Rough figures, taken from calculations and perturbed at random.

The short answer is that the approximate HSE06 migration barrier for 3D diffusion for N interstitial migration in cuprite cuprous oxide (Pn-3m, -1 charge state) (remark: At the lowest form the closed shell isn't the lowest electronic state; In HSE06 the form with 2 unpaired electrons is 0.26 eV lower, and its own barrier is 1.32 eV) is 1.4 eV.
Approximate r²SCAN | Cr interstitial migration in wurtzite beryllium oxide (P63mc, neutral, unpaired electrons: 4) | migration barrier for 3D diffusion | about 2.08 eV
If you need the migration energy barrier Em parallel to the (0 0 1) plane for Ru migration by the interstitial mechanism in TiO2 (P42/mnm, rutile, charge +4, unpaired electrons: 2) (remark: r2SCAN's barrier changed by -0.53 eV from the smaller supercell to the larger, so it may not be converged in the cell's size), approximate HSE06 gives about 1.6 eV.
Entry for Co migration by the interstitial mechanism in BN (F-43m, zinc-blende, charge +1, unpaired electrons: 2): approximate r²SCAN migration barrier for 3D diffusion = about 1.15 eV.
Approximate HSE06 predicts the migration barrier for 3D diffusion for Sn migration by the interstitial mechanism in C (Fd-3m, diamond-cubic, charge 0, unpaired electrons: 2) (remark: If the spin changes on the way, to 0 unpaired electrons, the barrier in r2SCAN could be as low as 5.76 eV; If the spin changes on the way, to 0 unpaired electrons, the barrier in HSE06 could be as low as 5.79 eV; In r2SCAN, in the smaller cell, this record's own spin lies at only 5.92 eV at the highest saddle of the path with 0 unpaired electrons) to be 7.32 eV.
[approximate r²SCAN] The migration barrier for 3D diffusion for O interstitial migration in platinum is about 1.9 eV.
For Au interstitial migration in orthorhombic yttrium fluoride (Pnma, -1 charge state), the migration barrier for 3D diffusion expected from approximate HSE06 is about 0.77 eV.
For Al interstitial migration in tetragonal tin monoxide (P4/nmm, +1 charge state) (remark: r2SCAN's barrier changed by +0.39 eV from the smaller supercell to the larger, so it may not be converged in the cell's size), the approximate HSE06 migration energy barrier Em parallel to the (0 0 1) plane is 1.43 eV.
Here the migration barrier for 3D diffusion for B interstitial migration in garnet YAG (Ia-3d, +3 charge state) is given by approximate r²SCAN as about 1.5 eV.
